Properties predicted by machine learning for materials that may not exist (not calculations).

Task: estimate the ML-r2SCAN+rVV10 with HSE06 band edges result for Bi(0001) on BaWO4(001) (scheelite structure).
Answer: electron barrier 2.36 eV

Q: What does ML-r2SCAN+rVV10 with HSE06 band edges give for CuAu (101)/PbWO4 (001)?
A: The electron barrier is 1.54 eV.

Q: What does ML-r2SCAN+rVV10 with HSE06 band edges give for Pd (111)/LaPO4 (001)?
A: The electron barrier is 3.96 eV.

Q: What does ML-r2SCAN+rVV10 with HSE06 band edges give for Mo (110)/K-ended KMgF3 (001)?
A: The electron barrier is 5.24 eV.

Q: What does ML-r2SCAN+rVV10 with HSE06 band edges give for RuAl (110)/Ta2O5 (100)?
A: The electron barrier is 1.03 eV.

Q: What does ML-r2SCAN+rVV10 with HSE06 band edges give for Ir (001)/zinc blende-type SiC (110)?
A: The electron barrier is 0.91 eV.

Q: What does ML-r2SCAN+rVV10 with HSE06 band edges give for Pb (001)/NaF (110)?
A: The electron barrier is 3.68 eV.

Task: estimate the ML-r2SCAN+rVV10 with HSE06 band edges result for Tl (0001)/LiYF4 (112).
Answer: electron barrier 3.39 eV

Task: estimate the ML-r2SCAN+rVV10 with HSE06 band edges result for Zr(0001) on LaScO3(100) (orthorhombic perovskite structure).
Answer: electron barrier 1.30 eV

Q: What does ML-r2SCAN+rVV10 with HSE06 band edges give for Bi (0001)/CeO2 (111)?
A: The electron barrier is 0.90 eV.

Q: What does ML-r2SCAN+rVV10 with HSE06 band edges give for Ti (0001)/LiNbO3 (11−20)?
A: The electron barrier is 0.69 eV.

Q: What does ML-r2SCAN+rVV10 with HSE06 band edges give for Cr (110)/CaCO3 (10−14)?
A: The electron barrier is 2.88 eV.

Q: What does ML-r2SCAN+rVV10 with HSE06 band edges give for Tl (0001)/SrO-ended SrTiO3 (001)?
A: The electron barrier is 1.08 eV.

Task: estimate the ML-r2SCAN+rVV10 with HSE06 band edges result for Cr (110)/LiTaO3 (11−20).
Answer: electron barrier 0.98 eV

Task: estimate the ML-r2SCAN+rVV10 with HSE06 band edges result for Os (0001)/SnO2 (110).
Answer: electron barrier 0.09 eV

Q: What does ML-r2SCAN+rVV10 with HSE06 band edges give for Al (001)/NaF (001)?
A: The electron barrier is 2.99 eV.